These calculated values have been blurred a little, so none is exact

[approximate HSE06] 4H-SiC, O at a site normally held by C immediately neighbouring the Si monovacancy (remark: v_Si can rearrange into a lower defect): binding energy (positive if they attract) (O_C(+2) + v_Si(-1) → O_C–v_Si(+1)) = 3.66 eV